Estimated by a model fitted to DFT

compound, method, remark, result
I4mm BaSrTi2O6(110) [perovskite (100)] on I-4 Cu2ZnSnS4(001), ML-r2SCAN+rVV10, -, separation work 1.15 J/m²
LaSn3(110) [Pm-3m] on top of Nb2Se(001) [C2/m], ML-r2SCAN+rVV10, -, separation work 1.02 J/m²
Ca3Ti2O7(110) [Cmc21] on top of Cr2O3(01-12) [R-3c], ML-r2SCAN+rVV10, -, separation work 1.9 J/m²
Pm-3m YAg(110) on Imma BaPbO3(100), ML-r2SCAN+rVV10, this method failed a lab check: work of separation, separation work 4.91 J/m²
Im-3m Nb(100) on Pnma TiSi(110), ML-r2SCAN+rVV10, -, separation work 3.91 J/m²
Ir(001) on TiC(001) (rock salt structure), ML-r2SCAN+rVV10, "this method has passed no lab check, and failed one on pairs that react", ideal work of separation (W_sep) 3.97 J/m²
V3B2(201) [P4/mbm] on top of Ag2SO4(011) [Fddd], ML-r2SCAN+rVV10, this method failed a lab check: work of separation, separation work 2.08 J/m²
ZrGe2(010) [Cmcm] on top of Sr3BiN(110) [Pm-3m], ML-r2SCAN+rVV10, this method failed a lab check: work of separation, separation work 1.13 J/m²
NbC(100) [Fm-3m] on top of TaO2(110) [P42/mnm], ML-r2SCAN+rVV10, -, separation work 0.88 J/m²
MoGe2(001) [Pnma] on top of ZrSe2(0001) [P-3m1], ML-r2SCAN+rVV10, this method failed a lab check: work of separation, separation work 0.89 J/m²
film of Sr(111) on ZrO2(111) (baddeleyite structure), ML-r2SCAN+rVV10, this method failed a lab check: a work of adhesion's change between two substrates, ideal work of separation (W_sep) 0.96 J/m²
Ba4As2O(101) [I4/mmm] on top of Mg4Ta2O9(0001) [P-3c1], ML-r2SCAN+rVV10, -, separation work 1.12 J/m²